Task: estimate the ML-DFT-r2SCAN result for K<sub>2</sub>TlNdO<sub>4</sub> (space group Fmmm).
Answer: electron band mass 0.4 m₀

Q: What does ML-r2SCAN+rVV10 give for the B-terminated rhombohedral MoB2-structured MoB<sub>2</sub> (0001)/CuPd (110) interface (remark: this method failed a lab check)?
A: The work of separation (WoS) is 3.6 J m⁻².

Q: What does ML-r2SCAN+rVV10 give for amorphous Si62B25Al13 oxynitride with 72% N (remark: a learned potential made the glass)?
A: The Young's modulus (Y) is 188 GPa.

Q: What does ML-HSE06+SOC give for the Cd<sub>0.5625</sub>Zn<sub>0.4375</sub>Se/In<sub>0.625</sub>Al<sub>0.0625</sub>Ga<sub>0.3125</sub>As interface, coherently strained to (001)-oriented AlSb (remark: this method failed a lab check)?
A: The ΔE<sub>c</sub> (second layer relative to the first layer) is -0.4 eV.

Task: estimate the ML-r2SCAN+rVV10 result for amorphous As<sub>30</sub>Ge<sub>21</sub>Te<sub>49</sub> (remark: a learned potential made the glass).
Answer: Young's modulus (Y) 22 GPa

Task: estimate the ML-DFT-r2SCAN result for NaLi7S4 (space group R-3m).
Answer: heat of formation -1.5 eV/atom

Q: What does ML-DFT-r2SCAN give for Pr3Ag3Sb4 (space group I-43d)?
A: The electron band mass is 0.3 m₀.

Task: estimate the ML-DFT-r2SCAN result for CaZn<sub>2</sub> (space group Imma).
Answer: bulk modulus 50 GPa